None of the values below was calculated or measured; each is a machine-learned estimate of what the named method would yield. Some random noise has been added.

For the As_Si substitutional defect at the interface of Si(001) with an overlayer of amorphous HfSiO<sub>4</sub> (remark: an idealized interface; a learned potential made the glass), the dopant segregation energy (positive if the dopant prefers the semiconductor interior to every interface site) expected from ML-DFT-r2SCAN is -0.5 eV.
At the ML-DFT-r2SCAN level, the interface segregation energy for an extra C atom between lattice sites sitting between the amorphous HfO<sub>2</sub> film and the Si<sub>3</sub>Ge(001) surface (remark: an idealized interface; a learned potential made the glass) is -0.7 eV.
For Bi substituting for Si at the interface of ErSb on Si(110) (remark: an idealized interface), we find the ML-DFT-r2SCAN segregation energy (dopant energy at the best interface site minus that inside the semiconductor) to be -2.3 eV.
We consider Al at a site normally held by Si at the plane of contact between Pd<sub>2</sub>Ge (Fe2P type) and Si(111) (remark: an idealized interface), for which the ML-DFT-r2SCAN interfacial segregation energy is -1.6 eV.
Applied to one N atom in place of a host Si atom at the interface that Si(001) forms with V<sub>2</sub>C (relaxed from COD 1533881) (remark: an idealized interface), ML-DFT-r2SCAN gives the interfacial dopant segregation energy as about -2.7 eV.
What does ML-DFT-r2SCAN give for the bulk-to-interface transfer energy (dopant energy at the best interface site minus that in the semiconductor) of a single Ag interstitial placed at the Li-on-Ge(001) interface (remark: an idealized interface)? about -1.1 eV.
The segregation energy per dopant atom for Mg substituting for Si located at the Si(111)/Ir (fcc) boundary (remark: an idealized interface), according to ML-DFT-r2SCAN, is -2.6 eV.
Property: segregation energy; system: an interface between VRh and Si(001) containing a single Pd interstitial (remark: an idealized interface); ML-DFT-r2SCAN value: -1.4 eV.
ML-DFT-r2SCAN segregation energy for interstitial C sitting between the Gd<sub>3</sub>Si<sub>5</sub> film and the SiGe(110) surface (remark: an idealized interface): -3.3 eV.
The short answer is that the ML-DFT-r2SCAN dopant segregation energy for the HfIr<sub>3</sub>/Si(001) heterointerface hosting a single Se atom replacing Si (remark: an idealized interface) is -2.27 eV.
Applied to an interstitial Ta atom at the interface between Nb<sub>3</sub>Au and SiGe(001) (remark: an idealized interface), ML-DFT-r2SCAN gives the segregation energy (dopant energy at the best interface site minus that inside the semiconductor) as -2.65 eV.
With exchange and correlation described by ML-DFT-r2SCAN, the segregation energy (best interface site versus semiconductor bulk, negative values favour pile-up) for a single Mn interstitial at the junction of Ta<sub>2</sub>Ni and Si(001) (remark: an idealized interface) is -3.7 eV.
Going by ML-DFT-r2SCAN, the interface segregation energy for Sn on the Ge sublattice at the Ir<sub>2</sub>Si (Co2Si type)/Ge(001) interface (remark: an idealized interface) should be -0.2 eV.
Entry for an extra Ti atom between lattice sites at the interface of AuGa (relaxed from COD 9008926) on SiGe(001) (remark: an idealized interface): ML-DFT-r2SCAN segregation energy = -1.70 eV.
Within ML-DFT-r2SCAN, the segregation energy (minimum dopant energy over interface sites minus its energy within the semiconductor) for an interstitial B atom placed at the Mg-on-Ge(001) interface (remark: an idealized interface) comes to about -3.1 eV.
[ML-DFT-r2SCAN] The segregation energy (final minus initial energy as the dopant leaves the semiconductor interior for the best interface site) for an interstitial Ru atom at the Si(111) face beneath a layer of Pd<sub>2</sub>Ge (Fe2P type) (remark: an idealized interface) is -1.7 eV.
Using ML-DFT-r2SCAN, we find that the dopant segregation energy (best interface site relative to the semiconductor interior, negative if the interface is preferred) for a single Ti interstitial at the Ge(110) face beneath a layer of ScSi (remark: an idealized interface) is about -3.30 eV.
